{"formula": "CuGe2H12", "sg": "P-1", "case": "(001) surface, from the bulk band edges", "xc": "ML-r²SCAN+rVV10", "ionization potential [eV]": 6.69}
{"formula": "Hf3As4ScTe", "sg": "Cmcm", "xc": "ML-r2SCAN", "K_0 [GPa]": 100}
{"formula": "Mn", "sg": "P4132", "case": "dilute La solute", "xc": "ML-r2SCAN", "E_sol relative to the pure solute element [eV]": 1.91}
{"formula": "ordered ZnTe0.75Se0.25", "sg": "P-43m", "case": "V_Zn migration, ion charge: 2, path: the easiest", "xc": "ML-HSE06 on a learned potential's paths", "E_mig [eV]": 1.16}
{"formula": "AcInO2Se", "sg": "P21/m", "case": "(001) surface", "xc": "ML-r2SCAN", "surface energy per unit area [J m-2]": 0.66}
{"formula": "amorphous C72Zr28 at 2.933 g/cm³", "xc": "ML-r2SCAN", "remark": "a learned potential made the glass", "static dielectric constant": 18.0}
{"formula": "amorphous Si63K32B5 oxynitride with 20% N", "xc": "ML-r²SCAN+rVV10", "remark": "a learned potential made the glass", "elastic modulus [GPa]": 50.1}
{"formula": "Co2Nb4Te13", "sg": "C2/m", "case": "(131) facet", "xc": "ML-RPBE", "CO adsorption energy using the revised PBE functional of Hammer, Hansen and Nørskov [eV]": -0.61}
{"formula": "YSc2Al6C6", "sg": "Amm2", "xc": "ML-r²SCAN, quasi-harmonic to first order", "r2SCAN-calculated average linear thermal expansivity at T = 300 K [×10⁻⁶ K⁻¹]": 6.8}
{"formula": "a-FeCaHf (atomic ratio Fe:Ca:Hf = 63:23:14)", "xc": "ML-r2SCAN", "remark": "a learned potential made the glass", "formation energy relative to the pure elements [eV atom⁻¹]": 0.17}
{"formula": "CdB4N2H4Cl2", "sg": "C2/m", "xc": "ML-r²SCAN+rVV10", "K_0 [GPa]": 26.1}
{"formula": "PuSe", "sg": "R-3m", "case": "(10-11) facet", "xc": "ML-r2SCAN", "vacuum work function [eV]": 3.52}
{"formula": "Ca3As8Te3", "sg": "Pmn21", "case": "neutral Ca vacancy, Ca-rich", "xc": "ML-r²SCAN+rVV10", "formation energy [eV]": 5.17}
{"formula": "FeB3O6", "sg": "Pca21", "case": "at 300 K", "xc": "ML-r2SCAN", "monoisotopic lattice thermal conductivity [W m⁻¹ K⁻¹]": 13.1}
{"formula": "Ca2Pt6P3", "sg": "P-62m", "case": "(11-20) facet", "xc": "ML-r2SCAN", "surface energy per unit area [J m-2]": 1.09}
{"formula": "HfAl8", "sg": "I4/mmm", "case": "(100) facet", "xc": "ML-r2SCAN", "vacuum work function [eV]": 4.17}